amorphous In50Sn21Ga15W14 oxide by ML-r²SCAN+rVV10 (remark: a learned potential made the glass) -> density 6.67 g/cm3
amorphous Ga81W10Zn9 oxide by ML-r²SCAN+rVV10 (remark: a learned potential made the glass) -> density 5.43 g/cm3
a-Zn0.63Si0.16Ge0.15In0.06O1.34 by ML-r²SCAN+rVV10 (remark: a learned potential made the glass) -> density 4.85 g/cm3
amorphous Co67B19W14 by ML-DFT (r2SCAN) (remark: a learned potential made the glass) -> density 10.70 g/cm3
a-Zn0.39Ge0.49Se0.07S0.05 by ML-r²SCAN+rVV10 (remark: a learned potential made the glass) -> density 5.32 g/cm3
a-Ti0.47C0.07N0.46 by ML-DFT (r2SCAN) (remark: a learned potential made the glass) -> density 4.65 g/cm3
a-As0.15Sb0.14Se0.71 by ML-r²SCAN+rVV10 (remark: a learned potential made the glass) -> density 4.68 g/cm3
a-Si0.17Te0.37Se0.46 by ML-r²SCAN+rVV10 (remark: a learned potential made the glass) -> density 4.40 g/cm3
amorphous lanthanum zinc oxynitride (Zn/(La+Zn) = 0.09, N/(N+O) = 0.31) by ML-r²SCAN+rVV10 (remark: a learned potential made the glass) -> density 6.07 g/cm3
amorphous Al56Si44 oxynitride with 21% N by ML-r²SCAN+rVV10 (remark: a learned potential made the glass) -> density 2.88 g/cm3
a-As0.05Sb0.74Se0.21 by ML-r²SCAN+rVV10 (remark: a learned potential made the glass) -> density 5.91 g/cm3
amorphous lanthanum zirconium oxynitride (Zr/(La+Zr) = 0.46, N/(N+O) = 0.24) by ML-r²SCAN+rVV10 (remark: a learned potential made the glass) -> density 5.88 g/cm3
amorphous Al57B43 oxynitride with 32% N by ML-r²SCAN+rVV10 (remark: a learned potential made the glass) -> density 2.71 g/cm3
a-Hf0.74Mg0.13Zr0.13O1.87 by ML-r²SCAN+rVV10 (remark: a learned potential made the glass) -> density 8.44 g/cm3
a-Ti0.87Zr0.13O2 by ML-r²SCAN+rVV10 (remark: a learned potential made the glass) -> density 4.17 g/cm3
a-Si0.44Ti0.4Hf0.16O2 by ML-r²SCAN+rVV10 (remark: a learned potential made the glass) -> density 3.88 g/cm3
a-Ga0.17Si0.55Se0.28 by ML-r²SCAN+rVV10 (remark: a learned potential made the glass) -> density 3.73 g/cm3
a-Si0.28As0.46Se0.26 by ML-r²SCAN+rVV10 (remark: a learned potential made the glass) -> density 3.87 g/cm3
amorphous silicon zirconium oxynitride (Zr/(Si+Zr) = 0.16, N/(N+O) = 0.12) by ML-r²SCAN+rVV10 (remark: a learned potential made the glass) -> density 2.76 g/cm3
a-B0.79Ti0.14Si0.07O1.6 by ML-r²SCAN+rVV10 (remark: a learned potential made the glass) -> density 2.17 g/cm3
amorphous Co72Si28 by ML-DFT (r2SCAN) (remark: a learned potential made the glass) -> density 7.64 g/cm3
a-Zn0.57Al0.25Si0.14Te0.04O1.3 by ML-r²SCAN+rVV10 (remark: a learned potential made the glass) -> density 4.36 g/cm3
amorphous In32Zn29Hf24Ta15 oxide by ML-r²SCAN+rVV10 (remark: a learned potential made the glass) -> density 7.56 g/cm3
a-Ge0.56Mg0.31Hf0.1Zr0.03O1.69 by ML-r²SCAN+rVV10 (remark: a learned potential made the glass) -> density 4.75 g/cm3
a-Ga0.15Ge0.28S0.57 by ML-r²SCAN+rVV10 (remark: a learned potential made the glass) -> density 3.40 g/cm3
a-Al0.46Y0.28Zr0.15Hf0.11O1.63 by ML-r²SCAN+rVV10 (remark: a learned potential made the glass) -> density 5.00 g/cm3
amorphous Si83Al17 oxynitride with 6% N by ML-r²SCAN+rVV10 (remark: a learned potential made the glass) -> density 2.35 g/cm3
amorphous Si76Ti15Al9 oxynitride with 47% N by ML-r²SCAN+rVV10 (remark: a learned potential made the glass) -> density 2.93 g/cm3
amorphous Sn42Al26N23Zn9 oxide by ML-r²SCAN+rVV10 (remark: a learned potential made the glass) -> density 5.24 g/cm3
a-Zr0.4Ta0.36Al0.24O2.06 by ML-r²SCAN+rVV10 (remark: a learned potential made the glass) -> density 6.10 g/cm3
amorphous Mo66Pb23Zr11 oxide by ML-r²SCAN+rVV10 (remark: a learned potential made the glass) -> density 5.67 g/cm3
amorphous In48Nb20Sn17Mg15 oxide by ML-r²SCAN+rVV10 (remark: a learned potential made the glass) -> density 6.00 g/cm3